Calculated results with some random noise added

Within approximate HSE06, the 1NN complex of the V_Ga defect with substitutional As on the N site in wurtzite GaN (remark: As_N–v_Ga can rearrange into a lower defect) is found to have a transition level above valence band (-1/-2) of 2.7 eV. N on the O sublattice adjacent to Ga at a site normally held by Al in θ-Al2O3 [C2/m] was studied in approximate HSE06, where its +3/+1 level relative to the VBM equals -0.33 eV. H at an interstitial site adjacent to Si on the Ge sublattice in argutite (GeO2) was studied in approximate HSE06, where its binding energy for Si_Ge(0) + H_i(+1) → Si_Ge–H_i(+1) equals -0.23 eV. Within approximate HSE06, Al on the Sc sublattice and the O monovacancy side by side in bixbyite Sc2O3 is found to have a neutral complex dissociation energy of 0.06 eV. One Sn atom in place of a host Ga atom and one In atom in place of a host Ga atom side by side in zinc-blende GaAs was studied in approximate HSE06, where its neutral binding energy equals 0.11 eV. Within approximate HSE06, the 1NN complex of one Sn atom in place of a host Si atom with a single C atom replacing Si in diamond cubic Si [Fd-3m] is found to have a binding energy (positive if they attract) (between neutral defects) of -0.11 eV. Interstitial Ar atoms carrying total charge 0 in MoS2 [P63/mmc] (bulk 2H) was studied in approximate HSE06 (remark: r2SCAN's barrier changed by -0.35 eV from the smaller supercell to the larger, so it may not be converged in the cell's size), where its activation energy for migration (within the (0 0 1) plane) equals 1.26 eV. The Li_Al-H_i pair in wurtzite AlN was studied in approximate HSE06, where its pair binding energy (Li_Al(-2) + H_i(-1) → Li_Al–H_i(-3)) equals -0.82 eV. An extra H atom between lattice sites and Sc occupying one Hf site side by side in baddeleyite-type HfO2 was studied in approximate HSE06, where its energy released by the reaction Sc_Hf(-1) + H_i(-1) → Sc_Hf–H_i(-2) equals -0.25 eV. The complex formed by a substitutional vanadium impurity at the Si site and a substitutional As impurity at the Si site in 4H-SiC was studied in approximate hybrid DFT (HSE06), where its Eb (Fermi level at the valence band maximum, positive means attraction) equals -0.57 eV. The Mg_Hf-Y_Zr pair in HfZrO4 [Pc] (an ordered alloy) was studied in approximate HSE06 (remark: the host may rearrange around Mg_Hf–Y_Zr(0); the host may rearrange around Mg_Hf(0)), where its charge-neutral pair binding energy equals 0.39 eV. The C_N-O_i pair in β-Si3N4 was studied in approximate HSE06, where its binding energy (Fermi level at the valence band's top) equals 3.09 eV. Within approximate r2SCAN, Mn in interstitial configuration [+1] in Cu2O (cuprite, unpaired electrons: 4) (remark: In r2SCAN a form with the displaced host atom further from the guest, or the host further rearranged, lies up to 0.3 eV below the lowest compact form) is found to have a long-range migration barrier (in all three dimensions) of 1.02 eV. Within approximate HSE06, N on O's site next to interstitial H in monoclinic ZrO2 [P21/c] (remark: N_O–H_i(+6) may not be converged) is found to have a stabilization energy of the pair in N_O(+5) + H_i(+1) → N_O–H_i(+6) of -0.71 eV. Al(i), q = +3 in anatase TiO2 was studied in approximate HSE06, where its migration enthalpy (in all three dimensions) equals 1.37 eV. The Ga-on-Ge substitution directly beside C at a site normally held by Ge in diamond-cubic Ge [Fd-3m] was studied in approximate HSE06, where its binding energy with pair and constituents neutral equals 0.47 eV. Within approximate HSE06, the H_i defect and interstitial H side by side in rutile SnO2 is found to have a neutral complex dissociation energy of -0.15 eV. Al in place of one In atom next to a C atom occupying an O site in bixbyite In2O3 was studied in approximate HSE06, where its binding energy of the neutral pair equals 0.82 eV. Within approximate HSE06, Be on In's site next to a vacancy of In in zinc-blende InP (remark: Be_In–v_In(0) can rearrange into a lower defect; the host may rearrange around Be_In–v_In(0); Be_In–v_In can rearrange into a lower defect; v_In(0) can rearrange into a lower defect; the host may rearrange around v_In(0); v_In can rearrange into a lower defect) is found to have a binding energy in the neutral charge state of 1.6 eV. Within approximate r2SCAN, He_int carrying total charge 0 in Ga2O3 [C2/m] (β-phase) is found to have an activation energy for migration (along [0 1 0]) of 1.16 eV. Within approximate HSE06, substitutional tin on the silicon sublattice beside boron substituting for silicon in α-quartz SiO2 (remark: the host may rearrange around B_Si–Sn_Si(+1)) is found to have a complex binding energy for total charge +1 of 0.85 eV. Within approximate r2SCAN, interstitially diffusing Zr in charge state +2 in wurtzite BeO (remark: If the spin changes on the way, to 2 unpaired electrons, the barrier in r2SCAN could be as low as 1.98 eV) is found to have an activation energy for migration (within the (0 0 1) plane) of 1.5 eV. P in interstitial configuration in the -1 charge state in BN (hexagonal) was studied in approximate r2SCAN, where its migration energy (within the (0 0 1) plane) equals 0.13 eV. Within approximate r2SCAN, W_Ag bound to a nearest-neighbour Ag vacancy in fcc Ag (remark: The lowest form has the vacancy as far from the guest as the definition allows, so they may repel, and be kept together only by the definition) is found to have a migration barrier (in all three dimensions) of 0.8 eV. Within approximate r2SCAN, the +4 state of interstitially diffusing Si in rhombohedral LaAlO3 (remark: r2SCAN's barrier changed by +0.31 eV from the smaller supercell to the larger, so it may not be converged in the cell's size) is found to have an energy barrier for diffusion (excluding formation) (in all three dimensions) of 1.05 eV. A complex of P occupying one Si site and a single Sb atom replacing Si at nearest-neighbour separation in zinc-blende SiGe [F-43m] (an ordered alloy) was studied in approximate HSE06 (remark: at or just beyond a band edge in HSE06), where its E_C − ε(+1/0) equals 0.08 eV. Hf interstitial in charge state +2 in In0.5Ga0.5As, with In and Ga in alternate (001) planes (the real alloy is mostly random) was studied in approximate HSE06, where its migration barrier (within the (0 0 1) plane) equals 0.99 eV. Au atom at an interstitial site [+1] in GaP [F-43m] (zinc-blende) was studied in approximate r2SCAN, where its migration barrier (in all three dimensions) equals 0.69 eV. A Zr_La substitution in hexagonal La2O3 was studied in approximate HSE06, where its +1/-1 level, VBM-referenced equals 5.17 eV. Within approximate HSE06, a complex of F substituting for O and a missing O atom in zircon, ZrSiO4 (remark: the host may rearrange around F_O(-1)) is found to have a binding energy of the pair in charge state -1 of 0.63 eV.